These calculated values have been blurred a little, so none is exact

Sb migration by the interstitial mechanism in SiC in F-43m (3C, charge +3) was studied in approximate r2SCAN meta-GGA (remark: r2SCAN's barrier changed by -0.59 eV from the smaller supercell to the larger, so it may not be converged in the cell's size; In r2SCAN a form with the displaced host atom further from the guest, or the host further rearranged, lies up to 0.5 eV below the lowest compact form), where its E_mig for 3D diffusion equals 3.51 eV.
Within approximate HSE06 hybrid DFT, In on Ga's site next to interstitial Ga in wurtzite GaN in P63mc is found to have a binding energy Eb for Fermi level in the middle of the gap (positive if bound) of 0.01 eV.